Surrogate-model predictions

- TiO2 (space group P42/mnm), Se_O–V_O pair [+2], rutile: ML-estimated HSE06 energy barrier for diffusion (excluding formation) 1.83 eV